Rough figures, taken from calculations and perturbed at random.

When interstitial As (As$_\text{i}$) diffusion in zircon-type HfSiO$_4$ (q = +3) is treated with approximate HSE06, the three-dimensional migration energy is 1.3 eV.
Turning to Mn migration by the interstitial mechanism in Si2N2O (Cmc21, orthorhombic, charge 0, unpaired electrons: 3) (remark: In HSE06 the form with 5 unpaired electrons is 0.12 eV lower, and its own barrier is 0.47 eV), the approximate r2SCAN E$_{mig}$ along [0 0 1] amounts to 0.84 eV.
As for P migration by the vacancy mechanism in BAs (F-43m, zinc-blende, on As's site, paired with a vacancy of As, charge -1, unpaired electrons: 2) (remark: In r2SCAN the search met a form with two or more host atoms on other elements' sites, 4.1 eV under the path's top), the three-dimensional migration energy with approximate HSE06 comes out at 6.96 eV.
As for interstitial Li (Li$_\text{i}$) diffusion in ZnO (q = +1), the E$_{mig}$ along [0 0 1] with approximate HSE06 comes out at about 0.90 eV.
For V$_\text{Zn}$-mediated Ni$_\text{Zn}$ diffusion in zinc-blende ZnS (q = -2, unpaired electrons: 2), we find the approximate HSE06 three-dimensional migration energy to be 0.6 eV.
With exchange and correlation described by approximate r2SCAN, the three-dimensional migration energy for interstitial Ca (Ca$_\text{i}$) diffusion in Si (q = +2) is 1.75 eV.
With exchange and correlation described by approximate HSE06, the migration barrier within the (0 0 1) plane for K migration by the interstitial mechanism in ZnO (P63mc, wurtzite, charge +1) is about 0.40 eV.
In the approximate HSE06 description of Ge migration by the interstitial mechanism in SiO2 (P3221, α-quartz, charge +2), the E$_{mig}$ along [0 0 1] is about 0.39 eV.
Next is V$_\text{Au}$-mediated Re$_\text{Au}$ diffusion in Au, where approximate r2SCAN puts the three-dimensional migration energy at 1.4 eV.
